Output of a DFT surrogate for materials that may not exist:

Calculations on BaMg₄In₄Sn₂Sb₈P₂ (space group I4̄2m) (for T = 300 K) with ML-r2SCAN+rVV10 yield a monoisotopic lattice thermal conductivity of 1.88 W/(m·K).
With ML-r²SCAN, we obtain for Cu₂Si₂WO₁₀ (space group Pmm2) a mean κ_lat at 300 K with no phonon–isotope scattering (r2SCAN phonon BTE) of 6.5 W/(m·K).
With ML-r²SCAN, we obtain for La₂CdCu₃Sn₂O₁₁ (space group Pmn2₁) (for T = 300 K) a monoisotopic lattice thermal conductivity of 2.85 W/(m·K).
Calculations on Zn₃Hf₂ZrN₆ (space group C2/m) (for T = 300 K) with ML-r²SCAN yield a monoisotopic lattice thermal conductivity of 4.5 W/(m·K).
Calculations on NaCrVSe₄ (space group P2₁2₁2) (for T = 300 K) with ML-r2SCAN+rVV10 yield a monoisotopic lattice thermal conductivity of 1.94 W/(m·K).
Calculations on SrY₆Te₃P₂N₈ (space group Cc) (for T = 300 K) with ML-r²SCAN yield a monoisotopic lattice thermal conductivity of 1.86 W/(m·K).
With ML-r²SCAN, we obtain for Cd₄Nb₂O₉ (space group P3̄c1) (for T = 300 K) a monoisotopic lattice thermal conductivity of 3.10 W/(m·K).
Calculations on Mg₄Hg₂Te₃Se₃ (space group Pna2₁) with ML-r2SCAN+rVV10 yield a mean κ_lat at 300 K with no phonon–isotope scattering (r2SCAN phonon BTE) of 0.90 W/(m·K).
With ML-r2SCAN+rVV10, we obtain for Sr₂BiI (space group Fd3̄m) (for T = 300 K) a monoisotopic lattice thermal conductivity of 0.80 W/(m·K).
With ML-r²SCAN, we obtain for Rb₂ZrSi₂O₇ (space group C2/c) (for T = 300 K) a monoisotopic lattice thermal conductivity of 2.70 W/(m·K).
Calculations on GdBi₆O₁₂ (space group P1) (temperature: 300) with ML-r²SCAN yield a mean κ_lat at 300 K with no phonon–isotope scattering (r2SCAN phonon BTE) of 1.38 W/(m·K).
Calculations on KCu₃O₂ (space group P3̄m1) with ML-r²SCAN yield a mean κ_lat at 300 K with no phonon–isotope scattering (r2SCAN phonon BTE) of 1.83 W/(m·K).
Calculations on C₁₁H₁₂O₇S (space group P2₁/m) with ML-r²SCAN yield a mean κ_lat at 300 K with no phonon–isotope scattering (r2SCAN phonon BTE) of 1.23 W/(m·K).
Calculations on NiTi(PO4)2 (space group P21/c) (at 300 K) with ML-r2SCAN+U yield a monoisotopic lattice thermal conductivity of 6.1 W/(m·K).
Calculations on Na3BO3 (space group P63/m) (at 300 K) with ML-r²SCAN yield a monoisotopic lattice thermal conductivity of 3.6 W/(m·K).
Calculations on CaB₂O₂ (space group I4/mcm) with ML-r2SCAN+rVV10 yield a mean κ_lat at 300 K with no phonon–isotope scattering (r2SCAN phonon BTE) of 8.1 W/(m·K).
Calculations on C₁₂H₁₂CuN₈ (space group P1̄) (temperature: 300) with ML-r²SCAN yield a mean κ_lat at 300 K with no phonon–isotope scattering (r2SCAN phonon BTE) of 1.27 W/(m·K).
Calculations on Pd₅SeS₄ (space group P4₂/m) (temperature: 300) with ML-r²SCAN yield a mean κ_lat at 300 K with no phonon–isotope scattering (r2SCAN phonon BTE) of 19.8 W/(m·K).
Calculations on GaGeP (space group P3m1) (for T = 300 K) with ML-r²SCAN yield a monoisotopic lattice thermal conductivity of 54 W/(m·K).
Calculations on Cr₃GaSn₂S₄O₄ (space group P1̄) (for T = 300 K) with ML-r²SCAN yield a monoisotopic lattice thermal conductivity of 3.4 W/(m·K).
Calculations on Rb₂Pd₃Se₄ (space group Pnma) (temperature: 300) with ML-r²SCAN yield a mean κ_lat at 300 K with no phonon–isotope scattering (r2SCAN phonon BTE) of 0.95 W/(m·K).
With ML-r2SCAN+rVV10, we obtain for GaPSe₂S₂ (space group P222) (temperature: 300) a mean κ_lat at 300 K with no phonon–isotope scattering (r2SCAN phonon BTE) of 3.11 W/(m·K).
With ML-r²SCAN, we obtain for ZnSnNb₂O₈ (space group C2/c) (for T = 300 K) a monoisotopic lattice thermal conductivity of 4.3 W/(m·K).
With ML-r2SCAN+rVV10, we obtain for Ba2YTl5Se6 (space group P-1) (at 300 K) a monoisotopic lattice thermal conductivity of 0.53 W/(m·K).